Estimates from a network trained on simulations for materials that may not exist (not calculations):

Q: What does ML-DFT (r2SCAN) give for CaMnCuP2 (I-4m2)?
A: The width of hyperbolic range is 0.00 eV.

Task: estimate the ML-DFT (r2SCAN) result for Ca3AgIn3 (Imm2).
Answer: width of hyperbolic range 0.03 eV

Q: What does ML-DFT (r2SCAN) give for Ca₃MgAgAu₂Ga₂ (Amm2)?
A: The width of hyperbolic range is 0.00 eV.

Task: estimate the ML-DFT (r2SCAN) result for Nb₅AlP₂ (I4/mcm).
Answer: width of hyperbolic range 0.00 eV

Task: estimate the ML-DFT (r2SCAN) result for Ni₄ZnSn (P4/mmm).
Answer: width of hyperbolic range 0.00 eV

Q: What does ML-DFT (r2SCAN) give for Pd₂WAl (P4/mmm)?
A: The width of hyperbolic range is 0.00 eV.

Task: estimate the ML-DFT (r2SCAN) result for Hf₂RuS (P6₃/mmc).
Answer: width of hyperbolic range 0.00 eV

Task: estimate the ML-DFT (r2SCAN) result for Y3Sc3CoSi2 (P-62m).
Answer: width of hyperbolic range 0.00 eV